Calculated results with some random noise added

| Crystal | System | Method | Result |
|---|---|---|---|
| polar orthorhombic HfO2 | Zr-on-Hf substitution and the Si-on-Hf substitution on neighbouring sites | approximate HSE06 | stabilization energy of the pair in Si_Hf(+1) + Zr_Hf(0) → Si_Hf–Zr_Hf(+1) -0.17 eV |
| 4H-SiC | nearest-neighbor pair of interstitial C and P on the C site | approximate HSE06 | binding energy (positive if they attract) (P_C(+1) + C_i(+1) → P_C–C_i(+2)) -0.3 eV |
| θ-Al2O3 | As interstitial carrying total charge -1 | approximate r2SCAN | kinetic barrier to long-range diffusion (along [0 1 0]) 0.53 eV |